Note: every value here is a machine-learned estimate of the named method's result; none was calculated or measured. Some random noise has been added.

We consider a vacancy–Pt defect pair (V<sub>In</sub>–Pt<sub>In</sub>) in zinc blende InP (F-43m, cubic), for which the estimated DFT-HSE06 binding energy E<sub>b</sub> (energy cost of separating the pair) for neutral pair from neutral constituents is -0.08 eV.
The estimated DFT-HSE06 prediction for the pairing energy (energy cost of separating the pair) for neutral defects of calcium on the cadmium site adjacent to silicon on the tellurium site in CdTe is -0.5 eV.
The entry for the (Cd_Al–Zn_i) defect complex in rhombohedral LaAlO3 records the estimated DFT-HSE06 E_b (neutral pair from neutral constituents, energy released on pairing) as 4.6 eV.
The estimated DFT-HSE06 prediction for the pairing energy (energy cost of separating the pair) for neutral pair from neutral constituents of the silver-vacancy pair (Ag_{i}–V_{La}) in rhombohedral perovskite LaAlO3 is about 9.1 eV.
Applied to a pair made of an Al interstitial and Ta substituting for Zn in ZnSe, estimated DFT-HSE06 gives the binding energy (positive if they attract) (between neutral defects) as about 1.36 eV.
With the estimated DFT-HSE06 functional, the binding energy (positive if they attract) (between neutral defects) for the hydrogen-iron pair (H_{i}–Fe_{i}) in wurtzite GaN (P63mc) works out to 1.2 eV.
According to estimated DFT-HSE06, the complex binding energy (neutral pair from neutral constituents, positive = bound) for the F–Cu complex (F_i–Cu_Ti) in anatase (TiO2) equals about 0.6 eV.
Estimated DFT-HSE06 predicts the binding energy (positive if they attract) (between neutral defects) for a defect pair of F in an interstitial position and a Nb dopant on a Sn site in α-stannous oxide to be 2.6 eV.
For the neutral-state binding energy of the Br-on-Se substitution with an adsorbed Zn atom as its nearest neighbour in 1L-WSe2, estimated DFT-HSE06 yields 1.8 eV.
What does estimated DFT-HSE06 give for the binding energy for neutral pair from neutral constituents (isolated defects minus complex) of the S–Li complex (S_i–Li_Be) in bromellite (BeO)? 2.98 eV.
According to estimated DFT-HSE06, the binding energy (neutral defects, isolated defects minus complex) for Nb(Sr)–V(Ti) in tetragonal SrTiO3 equals 6.36 eV.
Entry for a complex of an In-for-Si substitution and Pt at an interstitial site in zinc-blende silicon carbide: estimated DFT-HSE06 binding energy (positive if they attract) (between neutral defects) = 2.1 eV.
At the estimated DFT-HSE06 level, the pairing energy (energy cost of separating the pair) for neutral pair from neutral constituents for Sc_i–Fe_i in anatase (titanium(IV) oxide) is about -0.2 eV.
For the sulfur–ruthenium complex (S<sub>O</sub>–Ru<sub>Hf</sub>) in HfO<sub>2</sub> (#29), the pair binding energy (positive means attraction) for neutral defects at the estimated DFT-HSE06 level of theory is about 1.7 eV.
